Surrogate-model predictions

Formula	Space group	System	Method	Stabilization energy of the pair in Co_i(-3) + H_i(-1) → Co_i–H_i(-4) [eV]
HfO2	Pca21	one Co atom in an interstitial position in the first coordination shell of one H atom in an interstitial position	ML-predicted HSE06	0.27